Ag (P6_3/mmc, #194), dilute Al solute by ML-r²SCAN -> heat of solution from its element -0.16 eV
Zr3Ta3Fe5B8 (P4/mbm, #127) by ML-r²SCAN -> energy of formation -0.62 eV/atom
Fm-3m Al(110) deposited on R-3m CuGaO2(01-12) by ML-r2SCAN+rVV10 (remark: this method failed a lab check) -> work of separation 1.28 J/m²
ordered In0.5Al0.5N (Pmc2_1, #26), Bi interstitial defect (Bi_{i}) by an ML model of the study of a defect (r2SCAN, against HSE06's band edges) (remark: further charges may be stable) -> defect's formation energy in mid-gap, under the growth that favours it 6.27 eV
MnSi/AlN(10-10) interface by ML-r²SCAN -> interface energy 3.16 J/m²
amorphous Se20Si13S33Te34 by ML-r2SCAN+D3 (remark: a learned potential made the glass) -> formation energy -0.16 eV/atom
Sr6Be6InNiHg2O16 (P2_1/c, #14) by ML-HSE -> electronic permittivity 3.76
Sn–In0.8125Al0.1875As heterointerface (substrate: ZnSe(001)) by ML-HSE06 + SOC (remark: this method failed a lab check) -> electron barrier from the first layer into the second -0.34 eV
Y5Ti6SnGe2C (R3m) by ML-r²SCAN -> shear modulus 53 GPa
ZnAl2GeN4 (P-42m, #111), vacancy-mediated Zn self-diffusion, ion charge: 2, path: the easiest by ML-HSE06 on a learned potential's paths -> migration barrier 1.69 eV
RbRaHfTaO6 (Cmcm) by ML-r²SCAN -> bulk modulus 127 GPa
Bi2MgTiO6 (P21/c) by ML-r2SCAN+U (remark: without LO-TO splitting) -> top optical phonon 668 cm-1